Estimates, from a fitted model

# ML-estimated volume per atom [Å^3]; ML-estimated highest phonon frequency ω_max [cm⁻¹]; ML-estimated ΔH_f [eV/atom]
HgH9C4OBr2 | 12.3 3197 -0.24
Sr2HN | 19.7 830 -0.74
Dy5C2Cl9 | 24 576 -2.2
HS2NBr2O4 | 17.5 2448 -0.58
Cd7Sc6 | 22 196 -0.36
Zn6H5AlCl2O | 15.4 1750 -0.63
ZrTeH7N4F5 | 11.2 2814 -1.2
tetragonal TaGdNaKSe5 (P4/nmm) | 28 288 -1.4